Formula  Symmetry  Theory  Result
Ba2CuO2S  P4/mmm, tetragonal  ML-r2SCAN meta-GGA  density of states at the Fermi level 0.117 per eV per atom
Th6NSe3S2  C2/m, monoclinic  ML-r2SCAN meta-GGA  intensity reflection coefficient at 550 nm 51.1 %
SrGeTe2(001) surface  Pnma, orthorhombic  ML-r²SCAN+rVV10  predicted surface band gap 0.84 eV
hexagonal Os(0001)/rhombohedral Mo3Te4(10-11)  -  ML-r²SCAN+rVV10  interfacial contact potential 0.42 eV